# Output of a DFT surrogate for materials that may not exist (not simulated directly)

NiPtCuSb (F-43m, #216) | ML-HSE06 | predicted VBM–CBM gap: 0.00 eV
Hg(AsF₆)F (P2₁/c, #14) | ML-r2SCAN+rVV10 | average electron effective mass: 0.65 m_0
amorphous Zn79Ge13Hf8 oxide | ML-r2SCAN+rVV10 (remark: a learned potential made the glass) | energy of formation: -1.83 eV/atom
Ag(110)/monolayer antimonene | ML-r2SCAN+rVV10 | unrelaxed work of separation W_sep: 0.91 J/m²
tetragonal MgF₂(110)/tetragonal Bi₂OS₂(001) interface | ML-r2SCAN+rVV10 (remark: this method failed a lab check) | interface separation energy: 0.32 J/m²
Ge₂AsSe₆ (C2/c, #15) | ML-HSE06 | predicted VBM–CBM gap: 0.00 eV
Mg9Mn3N8 (I-43m) | ML-r2SCAN | average electron effective mass: 0.76 m_0
V₃Zn₄ (P2₁/m, #11) | ML-r2SCAN | plasma energy: 2.67 eV
KMg₆AlO₈ (P4/mmm, #123), (101)-oriented surface | ML-r2SCAN | E_surf: 1.12 J/m²
Y(ClO₄)₃ (P6₃/m, #176), Vac_O migration, ion charge: -2, path: the easiest | ML-HSE06 on a learned potential's paths | diffusion energy barrier: 0.66 eV
LaGa₂NiPt₂ (R-3m, #166) | ML-r2SCAN | shear modulus: 39.1 GPa
TiIn₂Cu₂Se₃S (P4₂/mcm, #132) | ML-r2SCAN+rVV10 | E_form: -0.60 eV/atom
Ga₀.₃₇₅In₀.₆₂₅P/Zn₀.₈₇₅Cd₀.₁₂₅S₀.₆₂₅Te₀.₃₇₅ on GaAs(110) | ML-HSE06+SOC (remark: this method failed a lab check) | conduction band offset (Zn₀.₈₇₅Cd₀.₁₂₅S₀.₆₂₅Te₀.₃₇₅ relative to In₀.₆₂₅Ga₀.₃₇₅P): 0.10 eV
EuIr₂As₂ (P3₂21, #154), at a temperature of 300 K | ML-r2SCAN | isotopically pure lattice thermal conductivity: 2.95 W m⁻¹ K⁻¹
TiCu₂Al/Ge(111) contact | ML-r2SCAN with HSE06 band edges (remark: this method failed a lab check) | Ec − EF at the interface: 0.40 eV
Ge/In₀.₀₆₂₅Al₀.₈₁₂₅Ga₀.₁₂₅As on Ge(001) | ML-HSE06+SOC (remark: this method failed a lab check) | valence band offset (Ge relative to In₀.₀₆₂₅Al₀.₈₁₂₅Ga₀.₁₂₅As): 1.06 eV